Rough figures, taken from calculations and perturbed at random

rock-salt MgO, nearest-neighbor pair of a vacant Mg site and a Ga_Mg substitution / approximate HSE06 / energy of the 0/-1 transition above the valence band top 0.93 eV